Calculated results with some random noise added

Q: What does approximate hybrid DFT (HSE06) give for N on Ge's site next to Si on Ge's site in diamond-cubic Ge [Fd-3m]?
A: The pair binding energy ((N$_\text{Ge}$-Si$_\text{Ge}$)[0] formed from N$_\text{Ge}$[0] + Si$_\text{Ge}$[0], energy cost of separating the pair) is 0.31 eV.

Q: What does approximate hybrid DFT (HSE06) give for the Se$_\text{As}$-Se$_\text{As}$ complex in zinc-blende GaAs [No. 216] (remark: the host may rearrange around Se_As–Se_As(0); at or just beyond a band edge in HSE06)?
A: The (+2/0) CTL above the VBM is 1.45 eV.